| Compound | Space group | Case | Theory | Remark | Result |
|---|---|---|---|---|---|
| CaS(100) (Fm3̄m) covered by SrP(101̄0) (P6̄2m), fit 2 | - | - | ML-r2SCAN+rVV10 with HSE06 band edges | - | valence offset (film less substrate) 2.02 eV |
| Pnma Ni2Si(001) on I4/mcm Ta2B(001) | - | - | ML-r2SCAN+rVV10 | this method failed a lab check | work of separation 5.00 J/m² |
| a-HfO₂/Mn₃Pt interface | - | - | ML-DFT (r2SCAN) | a learned potential made the glass | unrelaxed work of separation 2.38 J/m² |
| P3221 SiO2(10-10) on Pnma Ca2SiO4(010) | - | - | ML-r2SCAN+rVV10 | this method failed a lab check | work of separation 2.78 J/m² |
| C₁₄H₁₂CuN₄O₄ | P2₁/c | - | ML-DFT (r2SCAN) | - | electronic permittivity 3.05 |
| Rh(111) on top of NiSi(210) | - | - | ML-r2SCAN+rVV10 | this method failed a lab check | work of separation 4.30 J/m² |
| PtSn2 on O-terminated diamond(111) | - | - | ML-DFT (r2SCAN) | - | interface energy -2.17 J/m² |
| In28Ga2Bi3 | P4/mmm | - | ML-r2SCAN, quasi-harmonic to first order | - | mean linear thermal expansion at 300 K by r2SCAN 23.7 10⁻⁶/K |
| 4H-SiC/a-SiO₁.₂₂N₀.₅₂ interface | - | - | ML-r2SCAN with hybrid band edges | a learned potential made the glass; this method failed a lab check | electron barrier 2.53 eV |
| (1 0 0)-oriented ordered CdW₀.₅Mo₀.₅O₄ surface | I4̄ | from the bulk band edges | ML-hybrid DFT (HSE06) | - | ionization energy 8.68 eV |
| NaBr(100) (Fm3̄m)/SiC₂N₄(111) (Pn3̄m) interface | - | - | ML-r2SCAN+rVV10 | this method failed a lab check | work of separation 0.53 J/m² |
| amorphous Zr₈₂H₁₈ (ρ = 2.240 g/cm³) | - | - | ML-r2SCAN+rVV10 | a learned potential made the glass | Young's modulus 78 GPa |
| BaGe₃MoO₉ | C222₁ | - | ML-DFT (r2SCAN) | - | energy of formation -2.12 eV/atom |
| Cs₂RbMnCl₆ | I4/mmm | - | ML-hybrid DFT (HSE06) | - | estimated band gap 1.79 eV |
| GaSe monolayer/AuIn₂(111) interface | - | - | ML-r2SCAN+rVV10 | - | unrelaxed work of separation 0.30 J/m² |
| CuZn₂GeSe₄ | I4̄2m | - | ML-hybrid DFT (HSE06) | - | estimated band gap 0.00 eV |